Surrogate-model predictions

According to estimated DFT-r2SCAN, diffusion of the Cu_{Au}-V_{Au} complex in fcc Au has a migration barrier of 0.58 eV.
At the surrogate DFT-r2SCAN level, diffusion of interstitial Ru in wurtzite GaN (q=+3) shows a migration barrier of 1.72 eV.
At the ML-estimated DFT-HSE06 level, a K–vacancy defect pair (K_{Al}–V_{O}) in corundum (Al2O3) (remark: shallow levels aren't counted) shows an ε(0/-) − Ev of 4.84 eV.
According to estimated DFT-HSE06, Ca on Sc's site next to Zn on Sc's site in cubic Sc2O3 in Ia-3 (remark: shallow levels aren't counted) has an Ec − ε(-/2-) of 4.28 eV.